Machine-learning estimates, not calculations

Tl (0001)/ZnAl2O4 (001) interface; ML-predicted r²SCAN+rVV10 (remark: this method failed a lab check: a work of adhesion's change between two substrates); work of separation: 0.5 J m⁻²